A fitted model's guesses for known or invented materials

When the NaTaxSb1−xO3 (x = 0.75)/BiAlO3 interface on KTa0.75Sb0.25O3(001) is calculated with an ML model of a dielectric-dependent hybrid+SOC (remark: this method failed a lab check), the conduction band lineup (BiAlO3 measured from NaTa0.75Sb0.25O3) is -0.8 eV.
We ran ML-r2SCAN+rVV10 on CaBi2 (space group C2/m) and found that its plasma energy ħω_p is 4.1 eV.
When the neutral potassium vacancy in K2Mg(SeO4)2·2H2O (space group P-1, no. 2) (μ_K at the K-rich limit) is calculated with ML-r2SCAN, the formation energy E_f is 6.1 eV.
When melt-quenched amorphous Si0.71Mg0.29O1.31N0.27 is calculated with ML-r2SCAN+rVV10 (remark: a learned potential made the glass), the energy of formation is -2.6 eV atom⁻¹.
We ran ML-r2SCAN, quasi-harmonic to first order on YMgSi2BiO9 (space group P-1, no. 2) and found that its α_V/3 at room temperature (r2SCAN) is 6 10⁻⁶/K.
We ran ML-r2SCAN with HSE06 band edges on a Pt2Sn3 contact to germanium(100) (remark: this method failed a lab check) and found that its electron barrier height is 0.7 eV.
When a Ba3Sr2Ge3(01-12) slab (space group P-3m1, no. 164) is calculated with ML-r2SCAN, the γ_surf is 0.5 J/m^2.
When Hf28Sc3Cr3N36Cl4 (space group I-42m) is calculated with ML-PBEsol, the room-temperature resistivity is 52 uOhm cm.
We ran ML-r2SCAN+rVV10 on melt-quenched amorphous HfO2–PbO–Al2O3 (60.3 mol% HfO2, 33.9 mol% PbO, 5.8 mol% Al2O3) (remark: a learned potential made the glass) and found that its energy of formation is -3.0 eV atom⁻¹.
We ran ML-r2SCAN on Mg3Nb2O8 (space group C2/c) and found that its static dielectric constant is 12.
We ran ML-r2SCAN on Fe3Zr on an amorphous hafnium oxide substrate (remark: a learned potential made the glass) and found that its rigid work of separation is 3.2 J/m^2.
We ran ML-HSE06 on Ca7Sc2Zn7Se8O9 (space group P2, no. 3) and found that its ε_inf is 4.9.
When a magnesium-for-lithium substitution in LiBa2ReN4 (space group P2_1/m, no. 11) (under the most favorable growth conditions for the defect) is calculated with ML-r2SCAN with HSE06 band edges (remark: further charges may be stable), the midgap formation energy is -0.9 eV.
We ran ML-r2SCAN+U on the (001) surface of BaCrF5 (space group P212121) and found that its γ_surf is 0.5 J/m^2.
When Cu2Pt7O12 (space group C2/m, no. 12) is calculated with ML-r2SCAN+U, the shear modulus is 55 GPa.
When amorphous Ni59Bi24La17 oxide is calculated with ML-r2SCAN (remark: a learned potential made the glass), the static relative permittivity is 19.
When AGGS (space group I-4, no. 82) is calculated with ML-r2SCAN and r2SCAN+rVV10, the static dielectric constant is 9.
When a niobium nitride (100) contact to 1L h-BN is calculated with ML-r2SCAN+rVV10 with HSE06 band edges (remark: this method failed a lab check), the electron barrier height is 1.3 eV.
We ran ML-DD-r2SCANH with spin-orbit coupling on Ca(ClO3)2 (space group P2_1, no. 4) and found that its predicted VBM–CBM gap is 9.7 eV.
We ran ML-r2SCAN+rVV10 on melt-quenched amorphous Te60Sb32Se8 (remark: a learned potential made the glass) and found that its energy of formation is 0.0 eV atom⁻¹.
When an iron contact to Ga2AsSb(001) is calculated with ML-r2SCAN, the interfacial energy is 3.3 J/m^2.
We ran ML-r2SCAN on Ni5PdSn2 (space group Pbam, no. 55) and found that its plasma energy ħω_p is 2.1 eV.
When TlTmHfSe4 (space group P-1, no. 2) is calculated with ML-HSE06 (remark: 4f levels left out), the predicted VBM–CBM gap is 1.7 eV.
When melt-quenched amorphous SiO2–Li2O–B2O3 (69.3 mol% SiO2, 21.6 mol% Li2O, 9.2 mol% B2O3) is calculated with ML-r2SCAN+rVV10 (remark: a learned potential made the glass), the Young's modulus is 61 GPa.